Estimated by a model fitted to DFT

Q: What does ML-r2SCAN give for Br diffusing interstitially in zinc-blende AlAs (charge state +1)?
A: The migration barrier is 1.28 eV.